Estimated by a model fitted to DFT

With estimated HSE06, we obtain for the Fe_Hf-V_Hf pair in HfZrO4 [Pc] (an ordered alloy) a binding energy (Fermi level at the conduction band's bottom) of -1.3 eV.
Calculations on a nearest-neighbor pair of a Nb_Zn substitution and F in place of one O atom in wurtzite ZnO [P63mc] with ML-HSE06 yield a binding energy associated with F_O(+1) + Nb_Zn(+1) → F_O–Nb_Zn(+2) of -0.64 eV.
Calculations on Zr on Ga's site next to Zr on Ga's site in wurtzite GaN [P63mc] with ML-estimated HSE06 yield an energy gain upon Zr_Ga(+1) + Zr_Ga(+1) + e⁻ → Zr_Ga–Zr_Ga(+1) of -0.11 eV.
With ML-HSE06, we obtain for N occupying one Si site adjacent to the Ga-on-C substitution in 4H-SiC a reaction energy gain for Ga_C(-1) + N_Si(0) → Ga_C–N_Si(-1) of 1.8 eV.
With surrogate HSE06, we obtain for Ta at a site normally held by B immediately neighbouring an interstitial K atom in h-BN [P63/mmc] a binding energy for Ta_B(+1) + K_i(+1) → Ta_B–K_i(+2) of -0.12 eV.
Calculations on P on the Hf sublattice next to the Hf monovacancy in baddeleyite-type HfO2 with ML-estimated HSE06 (remark: shallow levels aren't counted) yield a E(-3/-5) − E_VBM of 4.96 eV.
With surrogate hybrid DFT (HSE06), we obtain for an interstitial vanadium atom paired with N on the P site in zinc blende indium(III) phosphide [F-43m, #216] a pairing energy (energy released on pairing) for Fermi level at the conduction band minimum of 0.53 eV.
With ML-predicted HSE06, we obtain for an I_O substitution paired with a P_O substitution in quartz-type GeO2 a binding energy of the pair in charge state +4 of -0.58 eV.